Estimated by a model fitted to DFT

surrogate HSE06 gives Co(i), q = 0 in TiO2 (anatase) a diffusion barrier of 0.64 eV.
ML-predicted r2SCAN predicts that Ta on interstitial sites in the +2 charge state in SnO2 (P42/mnm) (rutile) has an activation energy for migration of 1.41 eV.
ML-HSE06 gives tungsten hopping via vacancies in CdTe (F-43m) (zinc-blende, on Cd's site, paired with a vacancy of Cd, charge -2) a migration enthalpy of 1.65 eV.
surrogate HSE06 gives the Sn_Ga–V_Ga complex [-1] in GaSb (zinc-blende) a migration energy of 1.7 eV.
surrogate r2SCAN gives the +1 state of Cu_Ge + V_Ge complex in Ge (Fd-3m) (diamond-cubic) a kinetic barrier to long-range diffusion of 0.75 eV.
ML-predicted r2SCAN predicts that Ta migration by the vacancy mechanism in AlN (P63mc) (wurtzite, on Al's site, paired with a vacancy of Al, charge -2) has a long-range migration barrier of 2.74 eV.
estimated r2SCAN gives the +2 state of Cd_i in ZrO2 (monoclinic) a long-range migration barrier of 2.3 eV.